trigonal InSiTe<sub>3</sub> in No. 162, substitutional iodine on the tellurium site (ITe), defect formation energy minimized over growth conditions | ML-r²SCAN+rVV10 with HSE06 band edges (remark: further charges may be stable) | defect formation energy with E<sub>F</sub> halfway between the VBM and CBM 0.66 eV
cubic lead(II) sulfide in No. 225, substitutional bismuth on the lead site (BiPb), defect formation energy minimized over growth conditions | ML-r²SCAN+rVV10 with HSE06 band edges (remark: further charges may be stable) | defect formation energy with E<sub>F</sub> halfway between the VBM and CBM -0.04 eV
B2SbAs in P-4m2, interstitial H | an ML model of the study of a defect (r²SCAN+rVV10, against HSE06's band edges) (remark: further charges may be stable) | E<sub>form</sub> (mid-gap Fermi level, growth conditions favoring the defect) 2.43 eV
MgSiAsP in I212121, interstitial H | an ML model of the study of a defect (r²SCAN, against HSE06's band edges) (remark: further charges may be stable) | E<sub>form</sub> (mid-gap Fermi level, growth conditions favoring the defect) 1.40 eV
rhombohedral Ga<sub>4</sub>ZnP<sub>4</sub>S in No. 160, phosphorus monovacancy (VP), defect formation energy minimized over growth conditions | ML-r²SCAN with HSE06 band edges (remark: further charges may be stable) | defect formation energy with E<sub>F</sub> halfway between the VBM and CBM 2.52 eV
tetragonal cadmium diphosphide in No. 96, substitutional zinc on the phosphorus site (ZnP) | an ML model of the study of a defect (r²SCAN, against HSE06's band edges) (remark: further charges may be stable) | E<sub>form</sub> (mid-gap Fermi level, growth conditions favoring the defect) 2.02 eV
monoclinic BVO in No. 13, bismuth self-interstitial (Bi<sub>i</sub>), defect formation energy minimized over growth conditions | ML-r²SCAN with HSE06 band edges (remark: further charges may be stable) | defect formation energy with E<sub>F</sub> halfway between the VBM and CBM 1.70 eV
rhombohedral samarium(III) telluride in No. 166, substitutional phosphorus on the tellurium site (PTe), defect formation energy minimized over growth conditions | ML-r²SCAN+rVV10 with HSE06 band edges (remark: further charges may be stable) | defect formation energy with E<sub>F</sub> halfway between the VBM and CBM 0.90 eV
tetragonal magnesium boron nitride in No. 123, substitutional potassium on the magnesium site (KMg) | an ML model of the study of a defect (r²SCAN, against HSE06's band edges, with one trapped carrier's self-interaction removed) (remark: further charges may be stable) | E<sub>form</sub> (mid-gap Fermi level, growth conditions favoring the defect) 2.44 eV
monoclinic SiSeS in No. 14, substitutional titanium on the silicon site (TiSi) | an ML model of the study of a defect (r²SCAN+rVV10, against HSE06's band edges) (remark: further charges may be stable) | E<sub>form</sub> (mid-gap Fermi level, growth conditions favoring the defect) 0.91 eV
rhombohedral Sc<sub>6</sub>TeO<sub>12</sub> in No. 148, scandium self-interstitial (Sc<sub>i</sub>), defect formation energy minimized over growth conditions | ML-r²SCAN with HSE06 band edges (remark: further charges may be stable) | defect formation energy with E<sub>F</sub> halfway between the VBM and CBM 4.66 eV
orthorhombic Mg<sub>2</sub>SiS<sub>4</sub> in No. 62, silicon antisite on the magnesium site (SiMg), defect formation energy minimized over growth conditions | ML-r²SCAN with HSE06 band edges (remark: further charges may be stable) | defect formation energy with E<sub>F</sub> halfway between the VBM and CBM 1.80 eV